Formula  Method  Remark  Interfacial work of separation [J/m2]
2L-Nb₂CS₂  ML-r²SCAN+rVV10  this method failed a lab check  0.384
2L-CdCl₃  ML-r²SCAN+rVV10  this method failed a lab check  0.201
2L-ZrTaAs₄  ML-r²SCAN+rVV10  this method failed a lab check  0.429
2L-Pd₂SbTe₂  ML-r²SCAN+rVV10  this method failed a lab check  0.591
2L-V₂NiSe₄  ML-r²SCAN+rVV10  this method failed a lab check  0.375
bilayer BiCl3  ML-r²SCAN+rVV10  this method failed a lab check  0.192
bilayer Bi2Se2Te  ML-r²SCAN+rVV10  this method failed a lab check  0.292
2L-CrCu₂Se₄  ML-r²SCAN+rVV10  this method failed a lab check  0.354
bilayer CoTe  ML-r²SCAN+rVV10  this method failed a lab check  0.368
2L-TcTe₃  ML-r²SCAN+rVV10  this method failed a lab check  0.397
2L-HfNBr  ML-r²SCAN+rVV10  this method failed a lab check  0.254
2L-SnCAsH₃O₃  ML-r²SCAN+rVV10  this method failed a lab check  0.229